SrAu₂Ge₂ (P4/nmm) | ML-r2SCAN meta-GGA | predicted VBM–CBM gap 0.00 eV
Be₁₅SiB₂C₆ (Imm2) | ML-r2SCAN meta-GGA | bulk modulus 193 GPa